Machine-learned estimates follow: all values approximate what the named method would give, and none is a calculation or measurement. Some random noise has been added.

With exchange and correlation described by ML-predicted hybrid DFT (HSE06), the association energy (positive if bound) for neutral pair from neutral constituents for a F–Ru defect pair (F_S–Ru_i) in tungstenite (WS2) (P6_3/mmc) is about 0.12 eV.
Question: For Ir(111) deposited over N at 2/3 monolayer coverage on PtCoO2(01-12) (remark: not checked against measurements), what is the work of separation (relaxed separated slabs minus the joined interface, per unit area, with the impurity on its preferred side) in ML-predicted DFT (r2SCAN)? Answer: 0.5 J/m^2.
ML-predicted DFT (r2SCAN) | the Nb interstitial at the interface between Na (bcc) and SiGe(100) (remark: an idealized interface) | segregation energy (dopant energy at the best interface site minus that inside the semiconductor) | -0.92 eV
Modelling RuO2(100) covered first with 3.6e14 O atoms per square centimetre and then with Cu(111) (remark: not checked against measurements) with ML-predicted DFT (r2SCAN), one finds that the interfacial work of separation (both surfaces relaxed, impurity retained by the one that binds it more strongly) is 1.7 J/m^2.
